Nominal ML-estimated low-frequency dielectric constant of SrZr2PbS6: 38.2
Nominal ML-estimated volume per atom of FeBHO3: 9.14 Å³
Nominal ML-estimated bulk modulus of Sr0.1Ba0.9AlCl4: 32.5 GPa
Nominal ML-estimated band gap of BiS0.2Se0.8Cl: 1.50 eV
Nominal ML-estimated direct bandgap of Ba2Os2O7: 0.04 electronvolts
Nominal ML-estimated formation enthalpy of Cr3Ni3H10O17: -1.26 eV/atom
Nominal ML-estimated volume per atom of Ag4Sn2Te5: 28.1 Å³
Nominal ML-estimated band gap of Lu3Ga5Te12: 0.06 eV